Rough figures, taken from calculations and perturbed at random.

For a nearest-neighbor Hf_Zr–V_Zr pair in baddeleyite (O2Zr) (remark: the host may rearrange around Hf_Zr–v_Zr(0); Hf_Zr–v_Zr can rearrange into a lower defect; the host may rearrange around v_Zr(0); v_Zr can rearrange into a lower defect), the approximate hybrid DFT (HSE06) binding energy (neutral defects, positive means attraction) is -0.3 eV.
For WSeS on PtS2, we find the approximate r2SCAN+rVV10 with HSE06 band edges barrier height for electrons going from PtS2 to WSeS to be -0.02 eV.
The entry for the Ag (111)/monolayer BiOCl contact records the approximate r2SCAN+rVV10 unrelaxed interfacial cleavage energy as about 0.73 J/m^2.
In approximate hybrid DFT (HSE06), the binding energy (EF at the VBM, positive means attraction) associated with a nearest-neighbor B_Si–Te_Si pair in Si is 0.61 eV.
If you need the binding energy (neutral defects, positive means attraction) for Zr on Si's site next to interstitial K in α-quartz SiO2 (P3221), approximate hybrid DFT (HSE06) gives 0.59 eV.
Next is interstitial Zn diffusion in tetragonal OSn (P4/nmm, q = +2), where approximate DFT (r2SCAN) puts the migration energy in the (0 0 1) plane at 0.8 eV.
The approximate hybrid DFT (HSE06) prediction for the (+4/+1) charge transition level above the VBM of C on N's site in wurtzite AlN (P63mc) (remark: C_N(+4) may not be converged) is -0.18 eV.
Note on the (110) twist grain boundary (Σ = 3) of Cu with C inserted interstitially in cavity 2: average segregation energy per defect with approximate DFT (r2SCAN) is about -0.8 eV.
The short answer is that the approximate r2SCAN (Ansatz, unrelaxed, k points: 2) ΔSBH for electrons for substitutional P on Si site 1 (3 Ge and 1 Si neighbors) in layer 2 of the a-Ni0.50(Si,Ge)0.50/Si0.5Ge0.5 interface (sample 4) is about -0.5 eV.
The table lists the approximate DFT (r2SCAN) metastable (-1/-2) charge transition level above the VBM for Si on Hf's site next to a vacancy of Zr in HfZrO4 (Pc, an ordered alloy) (remark: the host may rearrange around Si_Hf–v_Zr(-1); Si_Hf–v_Zr can rearrange into a lower defect) as 1.0 eV.
In approximate HSE06 + SOC, the barrier height for holes going from ZnSe0.5Te0.5 to Hg0.5625Zn0.4375Se associated with the junction between ZnSeTe (Te content 50%) and HgZnSe (Hg content 56.25%), pseudomorphic on MgS0.1875Se0.8125(001) is 0.11 eV.
Our approximate r2SCAN+rVV10 estimate of the ideal work of separation for MoN (11-20) (P63mc) on top of MoS2 (0001) (P63/mmc) (remark: this method failed a lab check: work of separation) is about 1.0 J/m^2.
In this work, the barrier height for electrons going from BiTeI to PtSe2 for PtSe2 on BiTeI at the approximate r2SCAN+rVV10 with HSE06 band edges level is about 1.04 eV.
We report the approximate hybrid DFT (HSE06) (-1/-2) charge transition level below the CBM for a nearest-neighbor Ga_Hf–Y_Hf pair in ordered Hf0.5Zr0.5O2 (Pc, chemically ordered alloy) as 4.53 eV.
For the binding energy ((Si_In-V_Ga) (q = -2) formed from Si_In (q = +1) + V_Ga (q = -3), positive means attraction) for a nearest-neighbor Si_In–V_Ga pair in CuAu-I ordered In0.5Ga0.5As (chemically ordered alloy) (remark: Si_In–v_Ga can rearrange into a lower defect; v_Ga can rearrange into a lower defect), the approximate DFT (r2SCAN) value is 1.07 eV.
